Estimated by a model fitted to DFT

film of monoclinic LaTaO₄(001) on tetragonal CuInS₂(110) by surrogate r²SCAN+rVV10 => work of separation 0.9 J/m²